Calculated results with some random noise added

Calculations on a gallium–nitrogen divacancy in hexagonal GaN with approximate HSE06 (remark: a lower state of v_Ga–v_N(+2) may be missing) yield a (+2/+1) charge transition level above the VBM of 0.84 eV.
Calculations on Zr on Hf's site next to a vacancy of Hf in monoclinic HfO2 in P21/c with approximate HSE06 (remark: the host may rearrange around Zr_Hf–v_Hf(-1); Zr_Hf–v_Hf(-4) may not be converged) yield a (-1/-4) charge transition level above the VBM of 1.72 eV.
With approximate HSE06, we obtain for Be on Ga's site next to Ca on Ga's site in beta-Ga2O3 in C2/m (remark: the host may rearrange around Be_Ga–Ca_Ga(+1)) a (+1/0) charge transition level above the VBM of 0.3 eV.
Calculations on a Hf-for-In substitution next to a missing In atom in bixbyite In2O3 in Ia-3 with approximate HSE06 (remark: the host may rearrange around Hf_In–v_In(+1)) yield a (+1/-2) charge transition level above the VBM of 1.62 eV.